Estimates for ideal, clean interfaces

HfSi2(021) on a ScTe(10-11) substrate
functional: ML-estimated r2SCAN+rVV10
separation work: 1.76 J/m2

ScGe2(010) on an YB12(100) substrate
functional: ML-estimated r2SCAN+rVV10
separation work: 3.24 J/m2

CuAl2-type Ta2Si(112) with a Ta(110) overlayer
functional: ML-estimated r2SCAN+rVV10
remark: this method has passed no lab check, and failed one on pairs that react
ideal work of separation (W_sep): 4.68 J/m2

rock salt-type NaCl(001) with a CuZn(110) overlayer
functional: ML-estimated r2SCAN+rVV10
remark: this method failed a lab check: a work of adhesion's change between two substrates
ideal work of separation (W_sep): 0.36 J/m2